According to ML-r²SCAN, BaUO4 (barium uranate) (Cmmm, orthorhombic) has a ZPVE of 52.8 meV/atom.

According to ML-PBEsol, IrMo4Nb8Ru28Sc7 (Cmmm, orthorhombic) has a max. atomic moment of 0.209 μB.